Estimated by a model fitted to DFT

α-Al2O3 (R-3c), nearest-neighbor pair of a Te_O substitution and In replacing an Al atom by surrogate HSE06 => complex binding energy with E_F at mid-gap 0.36 eV
3C-GaP, Cl substituting for P paired with Te at a P site by surrogate HSE06 => complex binding energy for total charge +2 -0.24 eV
hexagonal La2O3, extra O atom between lattice sites immediately neighbouring Br occupying one O site by ML-predicted HSE06 => fixed-charge binding energy (q = +4) 0 eV
bulk 2H-WSe2, nearest-neighbour configuration of Ca occupying one W site and the P_Se substitutional defect by ML-predicted HSE06 => fixed-charge binding energy for Ca_W(0) + P_Se(-1) → Ca_W–P_Se(-1) 0.56 eV
baddeleyite-type HfO2, first-neighbour pair formed by Ca on the Hf sublattice and a single Na atom replacing Hf by estimated HSE06 => defect-pair binding energy for Ca_Hf(0) + Na_Hf(0) → Ca_Hf–Na_Hf(0) 1.13 eV
zinc-blende InP (F-43m), F on P's site next to Ga on P's site by ML-predicted HSE06 => pair binding energy for a Fermi level at the valence band's top -0.14 eV
4H-SiC (P63mc), single Cl atom replacing C in the first coordination shell of an interstitial Li atom by ML-estimated HSE06 => binding energy in the neutral charge state 1.8 eV
bulk 2H-MoS2, vacant S site paired with interstitial Ni by surrogate HSE06 => association energy for v_S(0) + Ni_i(+1) → v_S–Ni_i(+1) 0.8 eV
wurtzite BeO, In on the Be site next to Se on the O site by estimated HSE06 => stabilization energy of the pair in In_Be(+1) + Se_O(+2) → In_Be–Se_O(+3) -1.09 eV
B1 MgO, complex of Be replacing a Mg atom and Ti on the Mg site by ML-HSE06 => association energy for Be_Mg(0) + Ti_Mg(+1) → Be_Mg–Ti_Mg(+1) 0.28 eV
monoclinic ZrO2, extra, interstitial oxygen atom beside fluorine in place of one oxygen atom by ML-estimated HSE06 => neutral complex dissociation energy 2.69 eV
Hf0.5Zr0.5O2 in hafnia's polar orthorhombic form, with Hf and Zr in alternate (001) planes, substitutional Sr on the Hf site directly beside Lu at a site normally held by Hf by ML-predicted HSE06 => binding energy of the neutral pair 0.48 eV
α-quartz GeO2, P atom occupying a Ge site beside La in place of one Ge atom by ML-HSE06 => neutral complex dissociation energy 4.99 eV
zinc-blende SiGe, B on Si's site next to interstitial K, an ordered alloy by estimated HSE06 => binding energy with the Fermi level at the valence band's top 0.36 eV
diamond-cubic Ge (Fd-3m), Bi_Ge-Zn_Ge pair by ML-predicted HSE06 => equilibrium binding energy at the valence band's top 0.8 eV
rhombohedral LaAlO3 (R-3c), single La atom replacing Al and the V_Al defect on neighbouring sites by ML-estimated HSE06 => binding energy with pair and constituents neutral 0.91 eV